- Rb₃LaSc₂Te₆(101) surface in C2/c: ML-r²SCAN+rVV10 surface energy 0.38 J/m²
- Ce₁₀In₅Bi₃Se₃ in P3̄m1: ML-r²SCAN+rVV10 shear modulus 30.1 GPa
- CoMn in Pm-3m, (310) surface: ML-DFT (r2SCAN) work function 3.94 eV
- amorphous Se₁₁Si₁₀Ge₆₆Te₁₃: ML-r²SCAN+D3 (remark: a learned potential made the glass) formation energy -0.01 eV/atom
- CuAsSe₂ in R3̄m: ML-r²SCAN+rVV10 energy of formation -0.04 eV per atom
- amorphous As19S81: an ML model of a learned potential density 2.43 g/cm³
- KBaGa₂H₇ in Pmn2₁: ML-r²SCAN+U (remark: without LO-TO splitting) top optical phonon 1873 cm⁻¹
- Na2Se in Fm-3m, Pr on Na's site: ML-r²SCAN+rVV10 with HSE06 band edges (remark: further charges may be stable; 4f levels left out) transition level above valence band (+1/0) 2.92 eV